{"formula": "In₂Co₃HgSe₇", "sg": "P2₁/m", "xc": "ML-r2SCAN+rVV10", "estimated band gap Eg [eV]": 0.1}
{"formula": "Ag₉Sc₂Sn", "sg": "P4/mmm", "xc": "ML-r²SCAN", "bulk modulus B0 [GPa]": 96}
{"formula": "AgTaO3/Sr0.5Pb0.5HfO3 on BaZr0.75Hf0.25O3(001)", "xc": "an ML model of a dielectric-dependent hybrid with spin–orbit coupling", "remark": "this method failed a lab check", "valence band offset of AgTaO₃ with respect to Sr₀.₅Pb₀.₅HfO₃ [eV]": -0.1}
{"formula": "Ac2SnTe", "sg": "Cmcm", "xc": "ML-r²SCAN", "estimated band gap Eg [eV]": 0.0}
{"formula": "monolayer MoSSe (S side down) on As(01-12)", "xc": "ML-r2SCAN+rVV10", "work of adhesion W_adh for rigid separation [J/m^2]": 0.4}
{"formula": "junction between La₀.₅Y₀.₅Al₀.₂₅Sc₀.₇₅O₃ and lanthanum scandate grown on Ba₀.₅Pb₀.₅TiO₃(001)", "xc": "an ML model of a dielectric-dependent hybrid with spin–orbit coupling", "remark": "this method failed a lab check", "valence band offset of La₀.₅Y₀.₅Al₀.₂₅Sc₀.₇₅O₃ with respect to LaScO₃ [eV]": 0.0}
{"formula": "Hf₂RuOs", "sg": "Fm-3m", "xc": "ML-r²SCAN", "estimated band gap Eg [eV]": 0.0}
{"formula": "RbAuSe₃", "sg": "C2/c", "xc": "ML-r2SCAN+rVV10", "formation enthalpy [eV per atom]": -0.5}
{"formula": "sodium arsenide (0001) (P6₃/mmc) with an antimony telluride (0001) (R-3m) overlayer", "xc": "ML-r2SCAN+rVV10", "remark": "this method failed a lab check", "work of separation W_sep [J/m^2]": 0.4}
{"formula": "Fm-3m Al(100) on Pnma MoO3(100)", "xc": "ML-r2SCAN+rVV10 with HSE06 band edges", "remark": "this method failed a lab check", "barrier height ΦBn [eV]": 0.2}
{"formula": "ZnO", "sg": "P6₃mc", "case": "P_O", "xc": "an ML model of the study of a defect (r2SCAN, against HSE06's band edges)", "remark": "further charges may be stable", "defect formation energy (DFE) with EF at the center of the band gap, under defect-favoring growth conditions [eV]": 2.7}
{"formula": "CaLaSi₂", "sg": "Amm2", "xc": "ML-r²SCAN", "formation enthalpy [eV per atom]": -0.7}
{"formula": "RbLaPdO3", "sg": "C2/m", "case": "at 300 K", "xc": "ML-r²SCAN", "κ_lat without phonon-isotope scattering [W m-1 K-1]": 4}
{"formula": "GeTe₂", "sg": "I-42d", "xc": "ML-r2SCAN and r2SCAN+rVV10", "optical dielectric constant": 11}
{"formula": "glassy scandium silicon oxynitride (Si/(Sc+Si) = 0.47, N/(N+O) = 0.35)", "xc": "an ML model of a learned potential", "mass density [g/cm³]": 3.3}
{"formula": "Sc₅SbSe₅", "sg": "C2/m", "case": "(131) slab", "xc": "ML-r2SCAN+rVV10", "vacuum work function [eV]": 3.6}
{"formula": "amorphous Mo55Zr42La3 oxide", "xc": "ML-r2SCAN+rVV10", "remark": "a learned potential made the glass", "energy of formation [eV per atom]": -2.9}
{"formula": "LiZnPO₄", "sg": "P2₁/c", "case": "(011) slab, from the bulk band edges", "xc": "ML-HSE", "E_vac − E_VBM [eV]": 8.3}
{"formula": "Sr3MoN4", "sg": "Pmn21", "case": "Mo on N's site", "xc": "ML-HSE", "remark": "further charges may be stable", "E(+1/0) - E_VBM [eV]": 2.2}
{"formula": "Ho₂O₃", "sg": "C2/m", "xc": "ML-PBE0", "εs": 20}
{"formula": "C₄H₇KO₆", "sg": "Cc", "case": "(101) slab", "xc": "ML-r²SCAN", "r²SCAN adsorption energy of H₂O [eV]": -0.9}
{"formula": "Ba3ScAl2Rh2", "sg": "I-43m", "xc": "ML-HSE", "estimated band gap Eg [eV]": 0.0}
{"formula": "YPd₃ in contact with Ga₂AsSb(001)", "xc": "ML-r²SCAN", "interfacial energy [J/m^2]": 0.2}
{"formula": "BeRa₄O₅", "sg": "I4/m", "xc": "ML-r²SCAN", "isotopically pure average lattice thermal conductivity at 300 K (r2SCAN, BTE) [W m-1 K-1]": 1.3}
{"formula": "La₂AlCr₂CoIr₁₀", "sg": "P4mm", "case": "(Co_Al + Al_Co) defect complex, charge: 0", "xc": "ML-r²SCAN", "formation energy of a pair of neighbouring anti-site defects [eV]": 0.0}
{"formula": "amorphous Ge40Si11Te45S4", "xc": "ML-r2SCAN+D3", "remark": "a learned potential made the glass", "estimated band gap excluding tail states [eV]": 1.1}
{"formula": "AgTaO3", "sg": "F-43m", "case": "(110) surface", "xc": "ML-r²SCAN", "E_vac − E_VBM [eV]": 6.4}
{"formula": "zinc hexafluorostannate (11-20) (R-3)/cadmium tin phosphide (100) (I-42d) heterointerface", "xc": "ML-r2SCAN+rVV10 with HSE06 band edges", "valence band offset of ZnSnF₆ with respect to CdSnP₂ [eV]": -4.9}
{"formula": "PdGeTa₄", "sg": "P2₁/c", "xc": "ML-r²SCAN", "formation enthalpy [eV per atom]": -0.3}
{"formula": "P4/nmm PrOI(001) on F-43m GaAs(100), fit 2", "xc": "ML-r2SCAN+rVV10 with HSE06 band edges", "remark": "4f levels left out", "valence band offset of PrOI with respect to GaAs [eV]": -2.3}
{"formula": "glassy aluminum hafnium oxynitride (Hf/(Al+Hf) = 0.48, N/(N+O) = 0.21)", "xc": "ML-r2SCAN+rVV10", "remark": "a learned potential made the glass", "energy of formation [eV per atom]": -3.0}
{"formula": "glassy silicon zirconium oxynitride (Zr/(Si+Zr) = 0.22, N/(N+O) = 0.45)", "xc": "ML-r2SCAN+rVV10", "remark": "a learned potential made the glass", "mass density [g/cm³]": 3.4}